# Surrogate-model predictions for materials that may not exist (not first-principles results)

* ScZn12 contact to β-Ga2O3(001): ML-DFT (r2SCAN) areal energy density of the interface -0.26 J/m2
* cesium arsenide (Cs3As) in P63cm, hexagonal, As_Cs + Cs_As antisite pair, charge: 0: ML-r²SCAN+rVV10 swap energy ΔE_swap for two nearby atoms 2.44 eV
* Sc3V7C8 in I4/m, tetragonal, neutral vacant vanadium site, in the vanadium-rich limit: ML-DFT (r2SCAN) formation enthalpy 4.57 eV
* body-centered cubic rhodium, S as a dilute alloying solute: ML-DFT (r2SCAN) solution energy referenced to the solute's elemental chemical potential 1.01 eV
* GaInP2 in I-42d, In migration by the interstitial mechanism, charge: 3, path: the easiest: ML-r²SCAN on a learned potential's paths migration barrier Em 0.79 eV
* a-Zn0.85Al0.15O1.07: ML-r²SCAN+rVV10 (remark: a learned potential made the glass) Young's modulus 92 GPa
* interface between a-Ti0.6Hf0.4O1.45N0.36 and GaN: ML-r²SCAN with hybrid band edges (remark: a learned potential made the glass; this method failed a lab check) conduction-band offset ΔEc (insulator relative to the semiconductor) 0.46 eV
* HfSn3F12 in P-1, triclinic: ML-r²SCAN0 high-frequency dielectric constant 2.52
* Dy2Ni5Si4 in C2/m, monoclinic: ML-DFT (r2SCAN) heat of formation -0.77 eV atom⁻¹
* Sc6CuZn5 in Cmmm, orthorhombic: ML-DFT (r2SCAN) shear modulus 48.6 GPa
* a-Si0.67Mg0.33O1.67: an ML model of a learned potential mass density ρm 2.42 g/cc
* Cd2Sr2Nb3O10 in I4/mmm, tetragonal, (0 0 1) face: ML-r²SCAN+rVV10 work function φ 3.01 eV
* MgTi on amorphous HfO2: ML-DFT (r2SCAN) (remark: a learned potential made the glass) unrelaxed interfacial separation energy per unit area 2.36 J/m2
* Cu2MnSiTe4 in I-42m, tetragonal, vacant Te site, at the allowed chemical potentials that minimize its formation energy: ML-r²SCAN+rVV10 with HSE06 band edges (remark: further charges may be stable) defect formation enthalpy with the Fermi energy at midgap 2.39 eV
* YZrCa2 in P4/mmm: ML-DFT (r2SCAN) heat of formation 0.15 eV atom⁻¹